Surrogate-model predictions for possibly hypothetical materials:

ML-r2SCAN+rVV10 predicts that tetragonal Ra₃ZrO₅ (I4/mcm, no. 140) has a vibrational free energy (200 K) of 16 meV/atom.

ML-r²SCAN gives tetragonal Nb₅TcGe₄ (P4/m, no. 83) a width of hyperbolic range of 0.00 eV.

ML-r2SCAN+rVV10 predicts that triclinic C₄H₅AgAs₄S₂ (P1̄, no. 2) has an elastic constant (C66) of 9 GPa.

ML-r2SCAN + spin-orbit coupling gives orthorhombic Tl₂Cu₂ThSe₄ (Pnnm, no. 58) a conduction spin splitting coefficient α of 0.000 eV Å.